Room-temperature ML-estimated enthalpy of formation of Li2H2TeO5: -1.70 eV atom⁻¹
Room-temperature ML-estimated enthalpy of formation of CoRbS2O8: -1.69 eV atom⁻¹
Room-temperature ML-estimated enthalpy of formation of PO2: -2.23 eV atom⁻¹
Room-temperature ML-estimated enthalpy of formation of AsH4BrS4: -0.12 eV atom⁻¹